Surrogate-model predictions

baddeleyite-type HfO$_2$, nearest-neighbor Ti$_{Hf}$–P$_{Hf}$ pair / surrogate HSE06 (remark: shallow levels aren't counted) / transition level below conduction band (+2/+1): 5.28 eV
2H-AlN, nearest-neighbor Ni$_{i}$–Se$_{N}$ pair / ML-predicted HSE06 (remark: shallow levels aren't counted) / transition level below conduction band (+1/0): 0.77 eV
diamond cubic Si [Fd-3m], B on Si's site next to interstitial vanadium (V, which isn't a vacancy) / ML-predicted HSE06 (remark: shallow levels aren't counted) / transition level below conduction band (+1/0): 0.31 eV
ordered Hf$_{0.5}$Zr$_{0.5}$O$_2$ [#7], nearest-neighbor Na$_{Zr}$–N$_{O}$ pair, ordered alloy phase / ML-predicted HSE06 (remark: shallow levels aren't counted) / transition level below conduction band (+2/+1): 3.94 eV
β-Ga$_2$O$_3$ [#12], nearest-neighbor Se$_{O}$–Al$_{Ga}$ pair / ML-HSE06 (remark: shallow levels aren't counted) / transition level below conduction band (+6/+4): 3.76 eV
cubic In$_2$O$_3$, nearest-neighbor F$_{O}$–Ca$_{In}$ pair / ML-predicted HSE06 (remark: shallow levels aren't counted) / transition level below conduction band (+1/0): 2.27 eV
hexagonal La$_2$O$_3$, nearest-neighbor Mg$_{La}$–C$_{La}$ pair / ML-HSE06 (remark: shallow levels aren't counted) / transition level below conduction band (+1/0): 4.35 eV
4H-SiC [#186], nearest-neighbor O$_{Si}$–N$_{C}$ pair / estimated HSE06 (remark: shallow levels aren't counted) / transition level below conduction band (+2/+1): 2.76 eV